At the ML-r²SCAN level, Y3NbSe7 (P-1, no. 2) shows an energy spacing of the two uppermost valence bands of 0.03 eV. According to ML-r2SCAN+rVV10, Sr3O2F2 (Pnma, no. 62) has an energy spacing of the two uppermost valence bands of 0.00 eV. At the ML-r²SCAN level, Ag6OSBr2 (P1, no. 1) shows an energy spacing of the two uppermost valence bands of 0.19 eV. According to ML-r2SCAN+rVV10, Ce2InGaSe5 (Cmc21) has an energy spacing of the two uppermost valence bands of 0.01 eV. According to ML-r²SCAN, FeRhO3 (R3c, no. 161) has an energy spacing of the two uppermost valence bands of 0.01 eV. At the ML-r2SCAN+rVV10 level, MgAl2SiAs4 (I-4) shows an energy spacing of the two uppermost valence bands of 0.02 eV. At the ML-r²SCAN level, RbMgBe3H9 (P-6c2) shows an energy spacing of the two uppermost valence bands of 0.02 eV. According to ML-r²SCAN, Be3MoN4 (Pmn21) has an energy spacing of the two uppermost valence bands of 0.02 eV. According to ML-r²SCAN, BaAl2HfO6 (C2/c, no. 15) has an energy spacing of the two uppermost valence bands of 0.06 eV. At the ML-r2SCAN+rVV10 level, Ca13H13N3O2 (P2_1, no. 4) shows an energy spacing of the two uppermost valence bands of 0.00 eV. According to ML-r2SCAN+rVV10, Pb2SrO2ICl (Cm, no. 8) has an energy spacing of the two uppermost valence bands of 0.38 eV. At the ML-r2SCAN+rVV10 level, CaAg2SiTe4 (I-42m) shows an energy spacing of the two uppermost valence bands of 0.27 eV. At the ML-r²SCAN level, BeCdSn2As4 (I-42m, no. 121) shows an energy spacing of the two uppermost valence bands of 0.00 eV. According to ML-r²SCAN, Cd2(SO4)3 (P4/n, no. 85) has an energy spacing of the two uppermost valence bands of 0.00 eV. At the ML-r²SCAN level, TaNbCo2Sn2 (Pm, no. 6) shows an energy spacing of the two uppermost valence bands of 0.00 eV. At the ML-r²SCAN level, KBeSb (P-6m2, no. 187) shows an energy spacing of the two uppermost valence bands of 0.00 eV.